Sc2SnO(10-10) (space group P63/mmc); ML-RPBE; RPBE-calculated hydrogen adsorption energy ΔE_H* -0.1 eV
YCuO2 (space group R-3m), Mg_Y center, in the growth that favours it most; ML-r2SCAN with HSE06 band edges (remark: further charges may be stable); formation energy with the Fermi level at midgap 0.1 eV
W5MnSi12(221) (space group Cmme); ML-r2SCAN meta-GGA; adsorption energy E_ads of H at the r2SCAN level -0.5 eV
ScHf7N10(103) (space group Pm); ML-r2SCAN meta-GGA; surface energy γ 1.6 J/m^2
TiTeO4 (space group I4122), neutral O vacancy, O-rich; ML-r2SCAN+U; defect formation enthalpy ΔH_f 3.1 eV
V2Cr2In (space group R-3m); ML-r2SCAN meta-GGA; intraband plasma frequency 2.4 eV
C8H6ClN3O (space group P-1); ML-HSE06 hybrid DFT; estimated band gap E_g 3.7 eV
CdCr2O4(100) (space group Fd-3m); ML-RPBE; RPBE-calculated adsorption energy E_ads for CO -0.5 eV